According to ML-r2SCAN, the Al–Rh exchange defect in Ba₄RhAl (F4̄3m) (charge: 0) has an energy to exchange two nearby atoms of 0.91 eV.
According to ML-r2SCAN, the Zr–Au exchange defect in ZrCoAu (Cmcm) (charge: 0) has an energy to exchange two nearby atoms of 2.02 eV.
According to ML-r²SCAN+rVV10, Sb and Nd on each other's sites in Nd2NiSb2 (P63mc) (charge: 0) has an energy to exchange two nearby atoms of 5.59 eV.
According to ML-r2SCAN, the Co–Zr exchange defect in Zr₃Co₄C₆ (R3̄m) (charge: 0) has an energy to exchange two nearby atoms of 3.45 eV.
At the ML-r²SCAN+rVV10 level, the Al–Se exchange defect in Al₂Se₅ (C2/m) (charge: 0) shows an energy to exchange two nearby atoms of 2.76 eV.
At the ML-r²SCAN+rVV10 level, the Bi–As exchange defect in Sc₄BiAs₃ (I4/mmm) (charge: 0) shows an energy to exchange two nearby atoms of 0.24 eV.
According to ML-r2SCAN, the Hf–Ga exchange defect in HfGaAl₂ (I4/mmm) (charge: 0) has an energy to exchange two nearby atoms of 2.30 eV.
According to ML-r2SCAN, the Ga–Au exchange defect in Zr₄AuGa₃ (Pmm2) (charge: 0) has an energy to exchange two nearby atoms of 0.09 eV.
According to ML-r2SCAN, the In–Pd exchange defect in Pd₅InP (P4/mmm) (charge: 0) has an energy to exchange two nearby atoms of 2.39 eV.
According to ML-r²SCAN+rVV10, C and S on each other's sites in Pr2C2S (C2/m) (charge: 0) has an energy to exchange two nearby atoms of 4.04 eV.
According to ML-r2SCAN, the In–Ti exchange defect in antiperovskite Ti₃InN (charge: 0) has an energy to exchange two nearby atoms of 3.19 eV.
According to ML-r2SCAN, the Ge–Rh exchange defect in MgRhGe (Pnma) (charge: 0) has an energy to exchange two nearby atoms of 1.82 eV.
According to ML-r2SCAN, Mn and Fe on each other's sites in MnFeRh4S8 (F-43m) (charge: 0) has an energy to exchange two nearby atoms of 0.20 eV.
According to ML-r2SCAN, the Cu–Ge exchange defect in YCu₂Ge₂ (I4/mmm) (charge: 0) has an energy to exchange two nearby atoms of 1.57 eV.
At the ML-r2SCAN level, the Pd–Ni exchange defect in Ni₂Pd₆Te (I4/mmm) (charge: 0) shows an energy to exchange two nearby atoms of 0.13 eV.
At the ML-r2SCAN level, Rh and Sb on each other's sites in RhSbSe (P213) (charge: 0) shows an energy to exchange two nearby atoms of 4.69 eV.
At the ML-r²SCAN+U level, the O–Ti exchange defect in Ti₃V₂O₉ (C2/c) (charge: 0) shows an energy to exchange two nearby atoms of 8.31 eV.
At the ML-r2SCAN level, the Al–Pd exchange defect in PdAl₄ (Cm) (charge: 0) shows an energy to exchange two nearby atoms of 1.02 eV.
According to ML-r2SCAN, the B–Ni exchange defect in Ni₅B₂ (C2/c) (charge: 0) has an energy to exchange two nearby atoms of 2.83 eV.
At the ML-r²SCAN+rVV10 level, the Na–Th exchange defect in Na₂ThTe₃ (C2/m) (charge: 0) shows an energy to exchange two nearby atoms of 0.88 eV.
According to ML-r2SCAN, the Ca–Sn exchange defect in Ca₄TiSn₃O₁₂ (P1̄) (charge: 0) has an energy to exchange two nearby atoms of 2.07 eV.
At the ML-r2SCAN level, the Mg–Nb exchange defect in Mg₃Nb₆F₁₁ (P3̄m1) (charge: 0) shows an energy to exchange two nearby atoms of 3.02 eV.
At the ML-r2SCAN level, the Sc–Ti exchange defect in Ba₅ScTi₄O₁₅ (Cm) (charge: 0) shows an energy to exchange two nearby atoms of -0.25 eV.
According to ML-r2SCAN, the K–Sb exchange defect in KSbO₃ (Pnma) (charge: 0) has an energy to exchange two nearby atoms of 6.21 eV.
At the ML-r2SCAN level, the Br–Sn exchange defect in Sn(OH)Br (P4₂/nmc) (charge: 0) shows an energy to exchange two nearby atoms of 3.86 eV.
According to ML-r2SCAN, the Cr–Pr exchange defect in PrCrSe₃ (Pnma) (charge: 0) has an energy to exchange two nearby atoms of 3.22 eV.
According to ML-r2SCAN, the Fe–Ir exchange defect in Fe₂IrPt₈ (C2/m) (charge: 0) has an energy to exchange two nearby atoms of -0.09 eV.
According to ML-r2SCAN, the As–Pt exchange defect in BaPtAs (Amm2) (charge: 0) has an energy to exchange two nearby atoms of 1.41 eV.
At the ML-r²SCAN+rVV10 level, the Ga–Y exchange defect in YGa₃Te₆ (P3̄1c) (charge: 0) shows an energy to exchange two nearby atoms of 1.16 eV.
At the ML-r²SCAN+rVV10 level, the K–Zn exchange defect in K₇Zn₄In₂Ga₂Se₁₂ (Pm) (charge: 0) shows an energy to exchange two nearby atoms of 1.44 eV.
At the ML-r2SCAN level, the Hf–Cu exchange defect in Li₂Cu₂HfS₄ (C2/m) (charge: 0) shows an energy to exchange two nearby atoms of 2.53 eV.
At the ML-r2SCAN level, the Co–Si exchange defect in Co₃Si₂ (P4/mbm) (charge: 0) shows an energy to exchange two nearby atoms of 1.89 eV.